ML estimates for real and hypothetical materials (not first-principles results)

With ML-HSE06, we obtain for the (001) surface of AuRb5I4Br2Cl (I4/mmm) (from the bulk band edges) an ionization potential (IP) of 5.64 eV. With ML-HSE06, we obtain for the (100) surface of MgLaAl3O7 (P21) (from the bulk band edges) an ionization potential (IP) of 6.19 eV.